compound; space group; functional; result
Si2TeO3; No. 12; ML-r2SCAN + spin-orbit coupling; band gap Eg including spin-orbit coupling (r2SCAN) 2.4 eV
Ge10H20Cl2CuPb4O10; No. 2; ML-r2SCAN+rVV10 shifted to the HSE06 gap; lowest photon energy with direct absorption coefficient α_dir ≥ 1 μm⁻¹ 3.3 eV
SiNb(PO4)3; No. 161; ML-DFT-HSE06; normal-incidence reflectance below the band gap 0.065
La8C3Se4S; R-3m; ML-DFT-r2SCAN; universal anisotropy index A^U 0.5